Estimated by a model fitted to DFT

Calculations on TmIn3(110) grown on RbI(110) with estimated r2SCAN+rVV10 (remark: this method failed a lab check: work of separation) yield an ideal work of separation of 0.49 J/m².

Calculations on Ti3InN(111) grown on Co2MnSi(111) with estimated r2SCAN+rVV10 yield an ideal work of separation of 4.33 J/m².